These notes report only estimates from a machine-learned model of what the named methods would give, not calculations or measurements. Some random noise has been added.

In ML-predicted r2SCAN, the interface segregation energy (lowest-energy interface site minus semiconductor bulk site) associated with a single N interstitial at the buried interface of LaGe-covered Ge(001) (remark: an idealized interface) is about -3.61 eV.
For Ni at an interstitial site at the interface of Ni2Si on Ge(001) (remark: an idealized interface), we find the ML-predicted r2SCAN segregation energy to be about -1.7 eV.
For the segregation energy for an extra Mn atom between lattice sites at the Er/SiGe(001) interface (remark: an idealized interface), the ML-predicted r2SCAN value is -1.75 eV.
Here the segregation energy (final minus initial energy as the dopant leaves the semiconductor interior for the best interface site) for the Fe_i defect where TaGe2 (CrSi2 type) meets Si(110) (remark: an idealized interface) is given by ML-predicted r2SCAN as -2.5 eV.
Estimated dopant segregation energy (positive if the dopant prefers the semiconductor interior to every interface site) for one S atom in an interstitial position placed at the Mg (hcp)-on-SiGe(110) interface (remark: an idealized interface) (ML-predicted r2SCAN): -3.99 eV.
The entry for a single Zr interstitial where NiGe meets Ge(001) (remark: an idealized interface) records the ML-predicted r2SCAN dopant segregation energy (best interface site relative to the semiconductor interior, negative if the interface is preferred) as -2.0 eV.
In the ML-predicted r2SCAN description of an interface between amorphous Dy0.6Hf0.4O1.7 and SiGe3(001) containing Sb substituting for Si (remark: an idealized interface; a learned potential made the glass), the dopant segregation energy (best interface site relative to the semiconductor interior, negative if the interface is preferred) is -1.35 eV.
Result for the Mg-on-Si substitution in the interfacial region of Ag/Si(110) (remark: an idealized interface), ML-predicted r2SCAN level, segregation energy (dopant energy at the best interface site minus that inside the semiconductor): -2.88 eV.
Property: interface segregation energy (lowest-energy interface site minus semiconductor bulk site); system: a substitutional C atom at the interface that SiGe(110) forms with Ba (bcc) (remark: an idealized interface); ML-predicted r2SCAN value: -0.79 eV.
For Ru at an interstitial site where V3Ge meets Si(110) (remark: an idealized interface), we find the ML-predicted r2SCAN best-site segregation energy (interface minus semiconductor interior) to be -2.31 eV.
ML-predicted r2SCAN predicts the segregation energy (negative when the best interface site is more stable than a site inside the semiconductor) for Ru at an interstitial site at an interface site in the YGe/Si(001) stack (remark: an idealized interface) to be about -2.21 eV.
Result for an interstitial Ru atom at the boundary between Si(001) and a film of amorphous B0.9Hf0.1O1.55 (remark: an idealized interface; a learned potential made the glass), ML-predicted r2SCAN level, segregation energy per dopant atom: about -0.1 eV.
